# Values estimated by a neural network for real and hypothetical materials (not calculations)

TbAs(100) [Fm-3m]/Sr₃V₂O₈(0001) [R-3m] | ML-r2SCAN+rVV10 (remark: this method failed a lab check) | work of separation 0.7 J/m²
TiN(100) [Fm-3m]/Ag₂BaSnSe₄(001) [I222] | ML-r2SCAN+rVV10 (remark: this method failed a lab check) | work of separation 0.7 J/m²
SmSI(0001) [R-3m]/Si(100) [Fd-3m] | ML-r2SCAN+rVV10 (remark: this method failed a lab check) | work of separation 0.2 J/m²
LaGaO₃(100) [Pnma]/TiN(100) [Fm-3m] | ML-r2SCAN+rVV10 (remark: this method failed a lab check) | work of separation 1.6 J/m²
KF(100) [Fm-3m]/Te₄O₉(0001) [R-3] | ML-r2SCAN+rVV10 (remark: this method failed a lab check) | work of separation 0.3 J/m²
Al(100) [Fm-3m]/NbSb₂(10-1) [C2/m] | ML-r2SCAN+rVV10 (remark: this method failed a lab check) | work of separation 1.2 J/m²
V₃Sn(111) [Pm-3n]/Cu₃Ge(001) [Pmmn] | ML-r2SCAN+rVV10 (remark: this method failed a lab check) | work of separation 3.6 J/m²
Pt₂Ge(10-10) [P-62m]/Ca₃SnO(100) [Pm-3m] | ML-r2SCAN+rVV10 (remark: this method failed a lab check) | work of separation 2.2 J/m²
PdAs₂(100) [Pa-3]/ZrN(100) [Fm-3m], fit 2 | ML-r2SCAN+rVV10 (remark: this method failed a lab check) | work of separation 1.8 J/m²
Cmcm BaPdS2(110) on F-43m ZnSe(100), fit 2 | ML-r2SCAN+rVV10 (remark: this method failed a lab check) | work of separation 0.6 J/m²
Pd₂Ge(10-10) [P-62m]/Hf₂S(0001) [P6₃/mmc] | ML-r2SCAN+rVV10 (remark: this method failed a lab check) | work of separation 4.2 J/m²
F-43m SiC(110) on Pm-3m SrZrO3(110) | ML-r2SCAN+rVV10 (remark: this method failed a lab check) | work of separation 2.7 J/m²